Surrogate-model predictions

According to ML-estimated hybrid DFT (HSE06), the complex formed by a Be atom occupying a Hf lattice site and a F atom occupying an O lattice site in m-HfO2 has a pairing energy (> 0 is attractive) for (Be_Hf–F_O)′ formed from Be_Hf′′ + F_O^• of 1.17 eV.
At the surrogate hybrid DFT (HSE06) level, the complex formed by a Ba atom occupying a Zr lattice site and an Y atom occupying a Zr lattice site in monoclinic ZrO2 shows a pairing energy (> 0 is attractive) for (Ba_Zr–Y_Zr)′′′ formed from Ba_Zr′′ + Y_Zr′ of -0.25 eV.
At the ML-estimated DFT (r2SCAN) level, As diffusing interstitially in corundum Al2O3 (R-3c, no. 167) (1+ charge state) shows a migration barrier of 2.18 eV.